NiAl(110) on Mo2N(101) (anti-anatase structure) / ML-r2SCAN+rVV10 (remark: this method failed a lab check) / work of separation: 3.08 J/m^2
SrVO3 (110) covered by Re (0001) / ML-r2SCAN+rVV10 (remark: this method failed a lab check) / work of separation: 1.76 J/m^2